- Ta(110) on Li-ended LiAlO2(101) (γ-LiAlO2 structure): ML-r2SCAN+rVV10 interfacial separation 1.87 Å
- Sr(001) on TeO2(100) (paratellurite structure): ML-r2SCAN+rVV10 interfacial separation 1.20 Å
- interface between vanadium(110) and rutile-type silica(100): ML-r2SCAN+rVV10 interfacial separation 1.60 Å
- interface between nickel(001) and dimolybdenum nitride (101): ML-r2SCAN+rVV10 interfacial separation 1.49 Å
- interface between chromium(110) and tin dioxide (101): ML-r2SCAN+rVV10 interfacial separation 1.21 Å
- Mo(110) on MoSi-ended Mo5Si3(110) (W5Si3 structure): ML-r2SCAN+rVV10 interfacial separation 2.02 Å
- Ag(001) on NbC(110) (rock salt structure): ML-r2SCAN+rVV10 interfacial separation 2.19 Å
- interface between ruthenium(0001) and hafnium silicate (100): ML-r2SCAN+rVV10 interfacial separation 2.01 Å
- interface between gold(001) and aluminum phosphate (10−12): ML-r2SCAN+rVV10 interfacial separation 2.35 Å
- interface between silver(001) and zirconium carbide (110): ML-r2SCAN+rVV10 interfacial separation 2.15 Å
- interface between magnesium(0001) and scandium oxide (110): ML-r2SCAN+rVV10 interfacial separation 1.97 Å
- interface between nickel monoaluminide (110) and palladium silicide (0001): ML-r2SCAN+rVV10 interfacial separation 1.92 Å
- interface between copper(111) and V-terminated SrVO$_3$(001): ML-r2SCAN+rVV10 interfacial separation 2.18 Å
- interface between antimony(0001) and PtCoO$_2$(11−20): ML-r2SCAN+rVV10 interfacial separation 2.04 Å
- interface between cadmium(0001) and titanium carbide (110): ML-r2SCAN+rVV10 interfacial separation 2.16 Å
- interface between rhodium(001) and titanium carbide (001): ML-r2SCAN+rVV10 interfacial separation 1.65 Å
- Al(001) on SnO2(110) (rutile structure): ML-r2SCAN+rVV10 interfacial separation 1.33 Å
- interface between sodium(110) and α-cristobalite-type silica(101): ML-r2SCAN+rVV10 interfacial separation 2.47 Å
- interface between copper(111) and titanium monosilicide (110): ML-r2SCAN+rVV10 interfacial separation 1.63 Å
- interface between aluminum(111) and Ti-terminated Ti$_2$AlC(0001): ML-r2SCAN+rVV10 interfacial separation 2.30 Å
- interface between cadmium(0001) and zinc oxide (11−20): ML-r2SCAN+rVV10 interfacial separation 2.38 Å
- interface between lanthanum(001) and Ta-terminated tungsten carbide-type tantalum nitride (0001): ML-r2SCAN+rVV10 interfacial separation 2.78 Å
- Li(110) on TaN(11−20) (ε-TaN structure): ML-r2SCAN+rVV10 interfacial separation 1.54 Å
- Fe(110) on MgWO4(−111) (wolframite structure): ML-r2SCAN+rVV10 interfacial separation 1.42 Å
- interface between thallium(0001) and layered boron nitride-type boron nitride (0001): ML-r2SCAN+rVV10 interfacial separation 3.53 Å
- interface between rhodium(001) and nickel germanide (011): ML-r2SCAN+rVV10 interfacial separation 1.59 Å
- interface between iridium(111) and zirconium nitride (001): ML-r2SCAN+rVV10 interfacial separation 2.40 Å
- interface between copper(001) and Ti-terminated Ti$_2$AlC(0001): ML-r2SCAN+rVV10 interfacial separation 2.16 Å
- interface between CuZn(110) and zirconium nitride (001): ML-r2SCAN+rVV10 interfacial separation 2.56 Å
- interface between thallium(0001) and Sc-terminated scandium diboride (11−21): ML-r2SCAN+rVV10 interfacial separation 2.04 Å
- interface between niobium(110) and yttrium orthosilicate (001): ML-r2SCAN+rVV10 interfacial separation 1.87 Å
- interface between CuPd(110) and tungsten trioxide (010): ML-r2SCAN+rVV10 interfacial separation 1.63 Å